Neural-network predictions for known or invented materials (not calculations)

ML-DFT-r2SCAN run on Sn in I41/amd, dilute S solute finished: heat of solution from its element = 0.0 eV
ML-DFT-r2SCAN run on columbium (Nb), dilute limit of Si doping finished: heat of solution from its element = -1.1 eV
ML-DFT-r2SCAN run on omega-hafnium metal, dilute limit of Nb doping finished: heat of solution from its element = 0.6 eV
ML-DFT-r2SCAN run on hcp wolfram, dilute limit of Sc doping finished: heat of solution from its element = 0.6 eV